Approximate values from a learned model for possibly hypothetical materials (not first-principles results).

According to ML-r²SCAN+rVV10, InCuIBr₃ (P1, triclinic) has an estimated direct gap Eg^dir of 1.47 eV.
At the ML-HSE06 level, GaPSe₂S₂ (P1̄, triclinic) shows an estimated direct gap Eg^dir of 2.90 eV.
According to ML-r²SCAN, MoCaSrBaO₆ (F4̄3m, cubic) has an estimated direct gap Eg^dir of 2.58 eV.
According to ML-r²SCAN, zinc indate (ZnIn₂O₄) (R3̄m, rhombohedral) has an estimated direct gap Eg^dir of 1.25 eV.
At the ML-HSE06 level, CrMgF₆ (R3̄, rhombohedral) shows an estimated direct gap Eg^dir of 3.09 eV.
According to ML-r²SCAN+U, CoTeO3 (Pnma) has an estimated direct gap Eg^dir of 3.03 eV.
According to ML-HSE06, CdMg₃O₄ (Cmmm, orthorhombic) has an estimated direct gap Eg^dir of 4.26 eV.
At the ML-r²SCAN+rVV10 level, HgC₄N₂H₄Cl₂ (Imma, orthorhombic) shows an estimated direct gap Eg^dir of 2.63 eV.
According to ML-HSE06, CuNaCs₂Br₆ (Fm3̄m, cubic) has an estimated direct gap Eg^dir of 0.91 eV.
At the ML-HSE06 level, LuFeCaSrO₅ (P2₁2₁2₁, orthorhombic) shows an estimated direct gap Eg^dir of 3.68 eV.
According to ML-GW (G0W0 from r²SCAN), FeAsTe3 (R-3) has an estimated direct gap Eg^dir of 0.70 eV.
At the ML-r²SCAN+rVV10 level, BeK₂S₂ (P2₁/c, monoclinic) shows an estimated direct gap Eg^dir of 3.77 eV.
At the ML-HSE06 level, MgAg₂SiSe₄ (P4̄2m, tetragonal) shows an estimated direct gap Eg^dir of 1.80 eV.
According to ML-r²SCANh, Y3ZnCdFeO8 (P-1) has an estimated direct gap Eg^dir of 3.27 eV.
At the ML-r²SCAN0 level, lanthanum orthoarsenate (LaAsO₄) (P6₂22, hexagonal) shows an estimated direct gap Eg^dir of 7.47 eV.
At the ML-r²SCAN+rVV10 level, C₂₀H₁₆ClNO (P1̄, triclinic) shows an estimated direct gap Eg^dir of 2.78 eV.
According to ML-HSE06, Zr₂HfSr₃O₉ (P3̄m1, trigonal) has an estimated direct gap Eg^dir of 5.18 eV.
At the ML-r²SCAN level, K9O9(O3)(O2)4 (Cm) shows an estimated direct gap Eg^dir of 0.37 eV.
At the ML-HSE06 level, Pb4S3Se (P-1) shows an estimated direct gap Eg^dir of 1.34 eV.
According to ML-r²SCAN, Ca₃TeMo₉S₁₅O₆ (C2/m, monoclinic) has an estimated direct gap Eg^dir of 0.95 eV.
At the ML-HSE06 level, AgLaSrTe₃ (C2/m, monoclinic) shows an estimated direct gap Eg^dir of 1.36 eV.
According to ML-r²SCAN+U, Sc4Nb2O11 (P-1) has an estimated direct gap Eg^dir of 3.77 eV.
At the ML-HSE06 level, AuSiNS (Pna2₁, orthorhombic) shows an estimated direct gap Eg^dir of 2.41 eV.
According to ML-HSE06, Cu₂Co₅ZnGeS₉ (Pmn2₁, orthorhombic) has an estimated direct gap Eg^dir of 1.92 eV.